At the ML-r²SCAN+rVV10 level, BiAsN in C2/m shows a predicted energy band gap of 0.0 eV.

At the ML-r²SCAN level, Ag4(SeO4)W in P2_13 shows a predicted energy band gap of 1.3 eV.

At the ML-r²SCAN level, Mg2TaAl5 in I4/mmm shows a predicted energy band gap of 0.0 eV.

At the ML-r²SCAN+rVV10 level, Cs2NaBiCl6 in Fm-3m shows a predicted energy band gap of 4.2 eV.

According to ML-r²SCAN+rVV10, Pa6BCl15 in Im-3m has a predicted energy band gap of 0.0 eV.

According to ML-r²SCAN, La6Co2Si in C2/m has a predicted energy band gap of 0.0 eV.

At the ML-r²SCAN+rVV10 level, RbTaOI2Cl2 in C2 shows a predicted energy band gap of 1.7 eV.

According to ML-r²SCAN, B2AsP in Pmc2_1 has a predicted energy band gap of 1.1 eV.

At the ML-r²SCAN level, Hf4Ru5In in P4/mmm shows a predicted energy band gap of 0.0 eV.

At the ML-r²SCAN level, CrZr3In2C2 in R3 shows a predicted energy band gap of 0.0 eV.

According to ML-r²SCAN+rVV10, CsNa2Ge2Cl7 in Fmm2 has a predicted energy band gap of 2.0 eV.

According to ML-r²SCAN, SrZnGa9 in P-43n has a predicted energy band gap of 0.0 eV.